Estimated by a model fitted to DFT

ML-HSE06 predicts that V(C)-mediated S(C) diffusion in SiC (carborundum) [No. 216] (3C, 2+ charge state) has a migration barrier of 5.21 eV.